Values estimated by a neural network (not calculations)

formula & space group & functional & single-crystal elastic constant C11 [GPa] \\
\hline
Al2 La2 Pt1 & Pbam, No. 55 & ML-DFT-r2SCAN & 99 \\
Ga1 Sr4 Zn3 & Pmm2, No. 25 & ML-DFT-r2SCAN & 43 \\
Au12 Mn3 Rh13 Sb2 Y2 & I4/mmm, No. 139 & ML-DFT-r2SCAN & 249 \\
Cu3 Ga2 Zn1 & Imma, No. 74 & ML-DFT-r2SCAN & 178 \\
Ca1 Ir1 Sc2 & Immm, No. 71 & ML-r2SCAN+rVV10 & 121 \\
B4 Ni3 Sr2 Zn1 & P$\bar{4}$m2, No. 115 & ML-DFT-r2SCAN & 224 \\
Pt3F & Pnma & ML-DFT-r2SCAN & 227 \\
Ca2 Cu5 Ga4 & Fmmm, No. 69 & ML-DFT-r2SCAN & 133 \\
Hf2 Mg1 Ru3 & P6/m, No. 175 & ML-DFT-r2SCAN & 286 \\
Cu1 Ni1 Ti4 & Cmmm, No. 65 & ML-DFT-r2SCAN & 211 \\
Cu2 Mg1 Y2 & P4/mbm, No. 127 & ML-DFT-r2SCAN & 81 \\
Co1 Ni3 Pt2 & P$\bar{1}$, No. 2 & ML-DFT-r2SCAN & 354 \\
Ba1 Pb1 Te1 & P2$_1$/c, No. 14 & ML-DFT-r2SCAN & 45 \\
Hf1 Nb2 Pt3 Sc6 Zn9 & Cm, No. 8 & ML-DFT-r2SCAN & 178 \\
Ge1 O24 P6 V5 & P1, No. 1 & ML-r2SCAN+U & 228 \\
AgMn2S4 & Fd-3m & ML-DFT-r2SCAN & 86 \\
As6 C2 Mn2 Ni1 O24 Ti1 & P$\bar{1}$, No. 2 & ML-r2SCAN+U & 133 \\
SrAg2SnTe3S & P1 & ML-r2SCAN+rVV10 & 49 \\
Nb3 Te8 W1 & Imm2, No. 44 & ML-r2SCAN+rVV10 & 97 \\
Bi12 Ga3 Ge4 Pd60 Sb1 & Pmm2, No. 25 & ML-DFT-r2SCAN & 204 \\
YWScO6 & Pc & ML-r2SCAN+U and HSE06 & 264 \\
YP$_5$ (yttrium pentaphosphide) & P2$_1$/m, No. 11 & ML-DFT-r2SCAN & 124 \\
Ga1 Ni3 Si5 & Imm2, No. 44 & ML-DFT-r2SCAN & 248 \\
Ag3 B4 In3 Os4 Pr1 Y3 & P4/nmm, No. 129 & ML-DFT-r2SCAN & 260 \\
Al2 Ca1 Ga2 Mg1 & P$\bar{3}$m1, No. 164 & ML-DFT-r2SCAN & 122 \\
Bi1 Hf1 Sb1 & P4/nmm, No. 129 & ML-r2SCAN+rVV10 & 137 \\
Al2 Mg1 Sr1 Zn1 & I$\bar{4}$m2, No. 119 & ML-DFT-r2SCAN & 92 \\
Ag1 Cu1 Sc2 & Fm$\bar{3}$m, No. 225 & ML-DFT-r2SCAN & 129 \\
Hf1 S5 Y2 & Pnma, No. 62 & ML-DFT-r2SCAN & 149 \\
Ca3 Nb2 O6 & I4/mmm, No. 139 & ML-DFT-r2SCAN & 283 \\
Pd4AgNa3 & Pmm2 & ML-DFT-r2SCAN & 111 \\
La3Hf9Al4O2 & P-3m1 & ML-DFT-r2SCAN & 180 \\